Approximate values: calculated results with some random noise added.

Result for the complex formed by La substituting for Al and a Cu interstitial in sapphire (Al₂O₃) (remark: the host may rearrange around La_Al–Cu_i(-1); the host may rearrange around Cu_i(-1)), approximate HSE06 level, E_b (positive if bound) for E_F at the CBM: 1.2 eV.
When the Ge/Si(111) heterojunction with Al on an interfacial Ge or Si site (1.95×10¹⁴ atoms/cm²) is treated with approximate r2SCAN, the segregation energy relative to bulk silicon is about -0.5 eV.
Note on vacancy-assisted diffusion of substitutional F on O sites in anatase O₂Ti (I4₁/amd, q = +3) (remark: The guest and the vacancy have formal charges of one sign, so they may repel, and be kept together only by the definition; The lowest form's or the saddle's largest moves, in the smaller cell and then in HSE06, add up to over 0.8 Å, so HSE06's value is less sure): energy barrier for three-dimensional migration with approximate r2SCAN is about 0.93 eV.
Our approximate HSE06 estimate of the band offset shift (Al₀.₂₅Ga₀.₇₅N − GaN) for a substitutional Fe impurity (Al or Ga site) at the Al₀.₂₅Ga₀.₇₅N/GaN(0001) interface (2.85×10¹⁴ atoms/cm²) is 0.0 eV.
For the hole barrier from Ba₃GeO into Cu₂WS₄ for orthorhombic antiperovskite Ba₃GeO (010) on tetragonal copper tungsten sulfide (001), the approximate r²SCAN+rVV10 with HSE06 band edges value is 1.7 eV.
The E_b (positive if bound) for (F_O–Si_Zr)⁻ from F_O⁺ + Si_Zr²⁻ obtained with approximate PBE0 for the complex formed by F substituting for O and Si substituting for Zr in monoclinic O₂Zr (remark: some electrons of Si_Zr(-2) may be the host's own) is about 0.81 eV.
Applied to nickel (001)/osmium dioxide (110), approximate r²SCAN+rVV10 gives the ideal work of separation as about 3.13 J m⁻².
What does approximate r2SCAN give for the minimum energy found with respect to the nearest pair for charge 0 and defect–defect distance 5.68 Å of Bi on Ge's site next to In on Ge's site in diamond-cubic Ge (Fd-3m)? about 0.3 eV.
Modelling O on N's site next to a vacancy of Si in Si2N2O (Cmc21) (remark: O_N–v_Si can rearrange into a lower defect; v_Si can rearrange into a lower defect) with approximate r2SCAN, one finds that the E_b (positive if bound) for (O_N–V_Si)⁰ from O_N⁺ + V_Si⁻ is 3.4 eV.
With exchange and correlation described by approximate r²SCAN with HSE06 band edges, the p-type Schottky barrier for gallium arsenide (110) with a Cu₂As overlayer (remark: this method failed its lab check) is about 0.49 eV.
Checked the approximate r2SCAN energy of segregation to the interface from within Si₀.₅Ge₀.₅ for indium substituted for germanium or silicon at the interface of Si₀.₅Ge₀.₅ grown on Si(110) (1.19×10¹⁴ atoms/cm²) (remark: the alloy is an ordered stand-in) and got about 0.0 eV.
With approximate r2SCAN, the E_b (positive if bound) for (Al_C–Sn_C)⁻ from Al_C⁻ + Sn_C⁰ for the complex formed by Al on a lattice site and Sn on a lattice site in C (Fd3̄m) is about -1.88 eV.
With the approximate HSE06 functional, the E_b (positive if bound) for neutral defects for the complex formed by C on the Si site and S substituting for C in 4H-CSi (remark: C_Si–S_C can rearrange into a lower defect) works out to 2.48 eV.
Note that the approximate r2SCAN substitutional impurity energy on the gallium site in the bulk region of GaSb, referenced to the principal interface site for the Be-on-Ga substitutional defect at the interface of InAs on (001)-oriented GaSb (1.33×10¹⁴ atoms/cm²) is 0.1 eV.
The table lists the approximate HSE06 trap level E_t − E_v (+/0) for the complex formed by N substituting for O and a F interstitial in indium gallium zinc oxide (InGaZnO₄) (P2/m, long-range-ordered alloy) (remark: N_O–F_i(+1) can rearrange into a lower defect; the host may rearrange around N_O–F_i(+1); N_O–F_i(0) can rearrange into a lower defect; the host may rearrange around N_O–F_i(0); N_O–F_i can rearrange into a lower defect) as about 1.7 eV.
